Estimates, from a fitted model

For each compound: ML-estimated highest phonon frequency [wavenumbers]; ML-estimated formation enthalpy per atom [eV/atom]
Eu0.7Ce0.3O3H3, 3000, -2.0
Tl3SbO3, 570, -1.0
NaSiNO, 1100, -2.0
tetragonal Lu0.25Ce0.75VO4 (space group I41/amd), 890, -3.2
SrEr2GaGeH7, 1400, -0.53
Gd4CaO7, 630, -3.7
Mn3Mo3PbSe11, 320, -0.63
FeHO3N, 2200, -0.8